1. La₆O₈(O₂) (C2/m): ML-r2SCAN + SOC r2SCAN-calculated gap including spin-orbit effects 3.61 eV